Machine-learning estimates, not calculations

* AlN, B<sub>Al</sub>-Cl<sub>N</sub>: ML-estimated HSE (remark: shallow levels aren't counted) transition level below conduction band (0/-1) 0.02 eV
* cassiterite (SnO<sub>2</sub>), Ga<sub>Sn</sub>-C<sub>i</sub>: ML-HSE (remark: shallow levels aren't counted) transition level below conduction band (+3/+1) 0.54 eV
* GaN, O<sub>N</sub>-C<sub>i</sub>: estimated HSE (remark: shallow levels aren't counted) transition level below conduction band (0/-1) 0.08 eV
* Si, Ni<sub>i</sub>-Si<sub>i</sub>: surrogate HSE (remark: shallow levels aren't counted) transition level below conduction band (0/-1) 0.1 eV